Estimated by a model fitted to DFT

{"compound": "Fd-3m ZrMo2(110) on Im-3m Ir3Ge7(110)", "method": "ML-estimated r2SCAN+rVV10", "work of separation per unit area [J m-2]": 4}